Machine-learning estimates, not calculations

According to surrogate DFT-HSE06, interstitial selenium (Se_i) diffusion in zirconia [P21/c, monoclinic] (monoclinic, net charge +6) has a migration barrier of 2.66 eV. According to estimated DFT-r2SCAN, V_Zn-mediated Hf_Zn diffusion in zinc selenide [F-43m, cubic] (zinc-blende, singly negative) has a migration barrier of 1.65 eV. At the ML-DFT-HSE06 level, interstitial vanadium diffusion in zinc sulfide [F-43m, cubic] (zinc-blende, net charge 0) shows a migration barrier of 1.02 eV. At the ML-predicted DFT-r2SCAN level, interstitial lanthanum (La_i) diffusion in boron arsenide [F-43m, cubic] (zinc-blende, triply positive) shows a migration barrier of 2.39 eV. According to estimated DFT-r2SCAN, V_C-mediated Ta_C diffusion in silicon carbide [P63mc, hexagonal] (4H, doubly negative) has a migration barrier of 4.01 eV. According to ML-estimated DFT-r2SCAN, interstitial hafnium (Hf_i) diffusion in cadmium telluride [F-43m, cubic] (zinc-blende, singly positive) has a migration barrier of 1 eV. At the ML-estimated DFT-r2SCAN level, V_Al-mediated Ni_Al diffusion in alumina [C2/m, monoclinic] (θ-phase, doubly negative) shows a migration barrier of 2.68 eV. At the estimated DFT-HSE06 level, interstitial nitrogen (N_i) diffusion in indium phosphide [F-43m, cubic] (zinc-blende, doubly positive) shows a migration barrier of 1.64 eV. At the ML-DFT-r2SCAN level, V_Mo-mediated Ba_Mo diffusion in molybdenum [Im-3m, cubic] (bcc) shows a migration barrier of 1.9 eV. At the surrogate DFT-r2SCAN level, interstitial vanadium diffusion in yttrium oxyfluoride [R-3m, rhombohedral] (rhombohedral, net charge 0) shows a migration barrier of 1.92 eV. At the estimated DFT-r2SCAN level, interstitial cobalt (Co_i) diffusion in silicon [Fd-3m, cubic] (diamond-cubic, singly negative) shows a migration barrier of 0.34 eV. At the estimated DFT-r2SCAN level, V_N-mediated Cu_N diffusion in titanium nitride [Fm-3m, cubic] (rock-salt) shows a migration barrier of 3.28 eV.